Predictions of a model fitted to DFT for known or invented materials

| crystal | functional | valence band offset E$_{v}$(Na$_{2}$Se) − E$_{v}$(Sc$_{2}$Si$_{2}$O$_{7}$) [eV] |
|---|---|---|
| Fm-3m Na2Se(111) on C2/m Sc2Si2O7(010), fit 3 | ML-r2SCAN+rVV10 with HSE06 band edges | 2.15 |